Machine-learning estimates, not calculations

According to estimated HSE06, Cl on Te's site next to O on Te's site in ZnTe (space group F-43m) has a binding energy with pair and constituents neutral of 0.3 eV. At the surrogate HSE06 level, the As_Si-Zn_C pair in 4H-SiC shows a binding energy evaluated at the conduction band's bottom of 1.64 eV. According to ML-estimated HSE06, a complex of the Mn_i defect and the F interstitial at nearest-neighbour separation in m-HfO2 has a binding energy of the pair in charge state 0 of 0.64 eV. According to ML-predicted HSE06, a vacancy on the N site paired with a Na_i interstitial in wurtzite AlN has a binding energy of the complex formed via v_N(-2) + Na_i(+1) + e⁻ → v_N–Na_i(-2) of 2.83 eV.